Estimates, from a fitted model

For each compound: ML-estimated band gap E_g [electron volts]; ML-estimated total thermal conductivity [W/(cm K)]; ML-estimated enthalpy of formation ΔH_f [eV/atom]; ML-estimated bulk modulus [GPa]
AlSe6Cl3, 2.06 0.0097 -0.59 12.9
SmH₅S₂O₈, 6.65 0.0119 -1.6 33.4
AlSe, 2.32 0.143 -1.0 30.1
NaTmSi6O15, 7.12 0.0246 -3.2 76
Na3Cu0.6Ag1.4Bi5S10, 0.95 0.0052 -0.55 42.1
CaSm₂NiO₅, 2.67 0.0255 -3.1 139
Si₀.₉Sc₀.₀₀₀₆Mg₀.₀₂₉₄Sn₀.₀₇, 0.88 0.145 -0.01 84
Sr3Cu2(ClO2)2, 1.45 0.0305 -2.3 77
BiAlSe₀.₄₅S₂.₅₅, 1.36 0.0086 -0.79 38.3
Rb₁.₉₉Cs₀.₀₁Te, 2.89 0.0173 -1.2 12.9
BiS0.9O0.1I, 1.49 0.0066 -0.44 24.1
Cs₀.₇Ag₀.₃I, 3.94 0.00337 -1.4 11.8
K3Li4B7O14, 6.66 0.0238 -2.6 42.2
Ti0.73Al0.27O2, 3.21 0.0494 -3.3 204
AlAs₀.₂₁Sb₀.₇₉, 1.58 0.169 -0.32 60
Na₂ZnSi₂S₆, 3.72 0.0139 -1.1 28.5
Sm₃V₄BiPt₂O₂₀, 1.93 0.0190 -2.4 106
SrAl2As2O7, 4.69 0.0218 -2.6 57
BaSrZnAs₁.₉₅P₀.₀₅, 1.09 0.0115 -1.1 44.4
SSb, 1.29 0.0144 -0.27 26.8
Rb₂AgSbSe₄, 1.57 0.00487 -0.69 17.0
Rb₀.₈Cs₀.₂PSe₆, 2.16 0.0058 -0.43 14.0
monoclinic Pd₀.₀₃Ni₀.₉₇Ge₃P₃ (P2₁), 0.79 0.0443 -0.26 90
CdSn₀.₇Ge₀.₃Cu₂Se₄, 0.99 0.0206 -0.43 60